These calculated values have been blurred a little, so none is exact

Formula; Case; Method; Remark; Distance of the +1/0 level below the conduction band [eV]
m-HfO2; one In atom in place of a host Hf atom paired with the Mg_Hf substitutional defect at nearest-neighbour distance; approximate HSE06; "the host may rearrange around In_Hf–Mg_Hf(+1); the host may rearrange around In_Hf–Mg_Hf(0)"; 5.24